Machine-learning estimates, not calculations

{"formula": "NbGe2(10-11) on top of monoclinic ZrO2(110)", "xc": "ML-predicted r2SCAN+rVV10", "remark": "this method failed a lab check: work of separation", "work of separation per unit area [J m-2]": 1.23}
{"formula": "P63/mmc Ti2GaN(0001) on P4/nmm ZrS(001)", "xc": "ML-predicted r2SCAN+rVV10", "work of separation per unit area [J m-2]": 2.96}
{"formula": "Be(0001) on a La2SiO5(−101) substrate", "xc": "ML-predicted r2SCAN+rVV10", "remark": "this method failed a lab check: a work of adhesion's change between two substrates", "interface separation energy [J m-2]": 0.99}
{"formula": "BaMoO3(100) on top of TiSi2(010) [Fddd]", "xc": "ML-predicted r2SCAN+rVV10", "work of separation per unit area [J m-2]": 2.44}
{"formula": "LaRh2(111) on top of Ti2AlN(0001)", "xc": "ML-predicted r2SCAN+rVV10", "work of separation per unit area [J m-2]": 3.17}
{"formula": "Fe2B(001) on top of TaP(001)", "xc": "ML-predicted r2SCAN+rVV10", "work of separation per unit area [J m-2]": 4.75}
{"formula": "Mo3Ge(100) on top of CdUO4(010)", "xc": "ML-predicted r2SCAN+rVV10", "remark": "this method failed a lab check: work of separation", "work of separation per unit area [J m-2]": 2.06}
{"formula": "TiN(100) on top of SrTiN2(001)", "xc": "ML-predicted r2SCAN+rVV10", "remark": "this method failed a lab check: work of separation", "work of separation per unit area [J m-2]": 0.76}
{"formula": "LaRhO3(100) on top of ScAlN2(110) [wurtzite (10-10)]", "xc": "ML-predicted r2SCAN+rVV10", "work of separation per unit area [J m-2]": 1.9}
{"formula": "P-3m1 PtSe2(0001) on P63/mmc Li3As(0001)", "xc": "ML-predicted r2SCAN+rVV10", "remark": "this method failed a lab check: work of separation", "work of separation per unit area [J m-2]": 0.57}
{"formula": "V3B2(100) on top of GeSe(100)", "xc": "ML-predicted r2SCAN+rVV10", "remark": "this method failed a lab check: work of separation", "work of separation per unit area [J m-2]": 3.33}
{"formula": "Ba2Bi2O5(011) on top of AgInO2(11-20)", "xc": "ML-predicted r2SCAN+rVV10", "work of separation per unit area [J m-2]": 1.21}
{"formula": "Pt(111) on top of MnF2(100)", "xc": "ML-predicted r2SCAN+rVV10", "remark": "this method failed a lab check: work of separation", "work of separation per unit area [J m-2]": 0.59}
{"formula": "Ti3Se4(10-10) on top of Ag(111)", "xc": "ML-predicted r2SCAN+rVV10", "work of separation per unit area [J m-2]": 1.15}
{"formula": "YPd3(100) on top of CsPbCl3(100)", "xc": "ML-predicted r2SCAN+rVV10", "remark": "this method failed a lab check: work of separation", "work of separation per unit area [J m-2]": 1.45}
{"formula": "Im-3m Na(100) on I4/mcm CsN3(112)", "xc": "ML-predicted r2SCAN+rVV10", "remark": "this method failed a lab check: work of separation", "work of separation per unit area [J m-2]": 0.4}
{"formula": "Nb4AlC3(0001) on top of Te2O5(10-1)", "xc": "ML-predicted r2SCAN+rVV10", "remark": "this method failed a lab check: work of separation", "work of separation per unit area [J m-2]": 4.41}
{"formula": "Na(110) on a Ni2Si(100) substrate", "xc": "ML-predicted r2SCAN+rVV10", "remark": "this method has passed no lab check, and failed one on pairs that react", "interface separation energy [J m-2]": 1.57}
{"formula": "TaNi2(001) on top of Pt2Si(101)", "xc": "ML-predicted r2SCAN+rVV10", "work of separation per unit area [J m-2]": 3.55}
{"formula": "P4/nmm ZrSiS(001) on Fd-3m MgCu2(100)", "xc": "ML-predicted r2SCAN+rVV10", "work of separation per unit area [J m-2]": 1.4}
{"formula": "I4/mmm Pt2Si(101) on P-421m BaS3(100)", "xc": "ML-predicted r2SCAN+rVV10", "remark": "this method failed a lab check: work of separation", "work of separation per unit area [J m-2]": 1.21}
{"formula": "Ta2Si(101) on top of MoP(10-11)", "xc": "ML-predicted r2SCAN+rVV10", "work of separation per unit area [J m-2]": 4.18}
{"formula": "Sc3InN(110) on top of Au(111)", "xc": "ML-predicted r2SCAN+rVV10", "work of separation per unit area [J m-2]": 2.9}
{"formula": "SrAg5(10-10) on top of BeAl2O4(100)", "xc": "ML-predicted r2SCAN+rVV10", "remark": "this method failed a lab check: work of separation", "work of separation per unit area [J m-2]": 2.6}
{"formula": "Na(110) on PbF2(110) (fluorite structure)", "xc": "ML-predicted r2SCAN+rVV10", "remark": "this method failed a lab check: a work of adhesion's change between two substrates", "interface separation energy [J m-2]": 0.6}
{"formula": "In(101) on TiSi2(111) (C49 structure)", "xc": "ML-predicted r2SCAN+rVV10", "remark": "this method has passed no lab check, and failed one on pairs that react", "interface separation energy [J m-2]": 1.35}
{"formula": "ZnTe(110) on top of MgSb2O6(100)", "xc": "ML-predicted r2SCAN+rVV10", "work of separation per unit area [J m-2]": 0.45}
{"formula": "SiC2N4(110) on top of Ba2PbO4(110)", "xc": "ML-predicted r2SCAN+rVV10", "work of separation per unit area [J m-2]": 0.38}
{"formula": "NaCl(100) on top of Sb2AsS2(20-1)", "xc": "ML-predicted r2SCAN+rVV10", "work of separation per unit area [J m-2]": 0.27}
{"formula": "PdCoO2(0001) on top of Nb3Al2C(100)", "xc": "ML-predicted r2SCAN+rVV10", "work of separation per unit area [J m-2]": 5.09}
{"formula": "LaCuOSe(102) on top of SrTiO3(100)", "xc": "ML-predicted r2SCAN+rVV10", "work of separation per unit area [J m-2]": 1.4}
{"formula": "KDyS2(0001) on top of RbAgO(110)", "xc": "ML-predicted r2SCAN+rVV10", "work of separation per unit area [J m-2]": 0.39}